Surrogate-model predictions for possibly hypothetical materials (not simulated directly)

ML-r2SCAN+U gives Ti8Ra7CoO24 (No. 221) an estimated energy band gap of 2.18 eV. ML-DFT-HSE06 gives the (101) surface of NdAgOS (P4/nmm) (from the bulk band edges) (remark: 4f levels left out) an E_vac − E_VBM of 5.19 eV. ML-DFT-r2SCAN predicts that SrPt2Zn5 (No. 71) has a bare plasma frequency ω_pl of 5.34 eV. ML-r2SCAN+rVV10 with HSE06 band edges gives ZnO (11-20) on MnF2 (100) an E_v(ZnO) - E_v(MnF2) of -0.52 eV. ML-rev-vdW-DF2 predicts that GeAs2S4 (No. 8) has an estimated energy band gap of 0.48 eV. ML-r2SCAN+rVV10 predicts that amorphous As40Ge24Te36 (remark: a learned potential made the glass) has a ΔE_form of 0.09 eV/atom. ML-DFT-r2SCAN gives Ta4GaGe (P4/mcc) a bare plasma frequency ω_pl of 3.47 eV. ML-r2SCAN+rVV10 gives the (001) surface of Mg2SiS4 (I-4) an E_surf of 0.75 J m⁻². ML-r2SCAN and HSE06 predicts that Na2CuW2O8 (P-1) has a static k value of 11.8. ML-DFT-r2SCAN gives an isolated Ga impurity in Ba (No. 194) a solution enthalpy referenced to the pure solute element of -0.27 eV. ML-r2SCAN+D3 predicts that Sb0.41Se0.59 glass (remark: a learned potential made the glass) has an energy of formation per atom of -0.18 eV/atom. ML-DFT-r2SCAN predicts that Te and Bi on each other's sites in LaBiOTe2 (P4/nmm) (charge: 0) has an antisite pair formation energy (nearby sites) of 2.38 eV. ML-DFT-r2SCAN gives a W5Si3/Ge (110) Schottky contact an energy per unit interface area of 1.44 J m⁻². ML-r2SCAN+rVV10 with HSE06 band edges gives a S atom occupying a Se lattice site in SnSe (No. 62) (growth conditions most conducive to defect formation) (remark: further charges may be stable) a formation energy ΔE_f with the Fermi level at the center of the bandgap of 0.07 eV. ML-r2SCAN+rVV10 gives the Au (111)/TiC (110) (rock salt structure) interface (remark: this method failed a lab check) a separation work of 2.88 J m⁻². ML-HSE06 + SOC gives In0.625Ga0.375As/InAs0.3125P0.6875 on In0.25Al0.75Sb(001) (remark: this method failed a lab check) an E_v(In0.625Ga0.375As) - E_v(InAs0.3125P0.6875) of 0.25 eV.